amorphous Sb56Ta38Sc6 oxynitride with 32% N
functional: ML-DFT (r2SCAN)
remark: a learned potential made the glass
form. energy: -1.74 eV atom⁻¹